Machine-learning estimates, not calculations

estimated HSE06 run on wurtzite AlN, 1NN complex of the Cl-on-N substitution with interstitial Cr (remark: shallow levels aren't counted) finished: 0/-1 level, VBM-referenced = 5.44 eV